# Approximate values from a learned model for real and hypothetical materials (not first-principles results)

Ra2PbHfO6 (Fm-3m, cubic) / ML-r²SCAN / hole DOS effective mass 9.7 m₀